Note: every value here is a machine-learned estimate of the named method's result; none was calculated or measured. Some random noise has been added.

Next is the Al–Ag complex (Al_Si–Ag_i) in Si-I, where estimated HSE puts the pair binding energy (> 0 is attractive) for neutral defects at about 1.48 eV.
For a system consisting of a pair made of Al on the Si site and an O interstitial in β-Si3N4, the estimated HSE pairing energy for neutral pair from neutral constituents (energy cost of separating the pair) is about 1.8 eV.
Estimated r²SCAN predicts the dopant segregation energy (best interface site relative to the semiconductor interior, negative if the interface is preferred) for Te at a site normally held by Ge placed at the Ti<sub>3</sub>Ir-on-Ge(111) interface (remark: an idealized interface) to be -1.9 eV.
Estimated HSE pairing energy (neutral defects, > 0 is attractive) for a defect pair of an interstitial titanium atom and a lanthanum-for-zinc substitution (Ti_i–La_Zn) in zinc-blende ZnS (F-43m, No. 216): 0.6 eV.
The estimated HSE functional places the trapping energy (energy released when the neutral cluster binds one more neutral interstitial) for the complex formed when F at an interstitial site joins a vacancy whose nearest neighbours include one Se in diamond cubic elemental silicon (Fd$\bar{3}$m) at about 2.7 eV.
In the estimated HSE description of F on O's site next to Sb on O's site in β-Ga2O3 (C2/m), the binding energy (positive if they attract) (between neutral defects) is 1.26 eV.
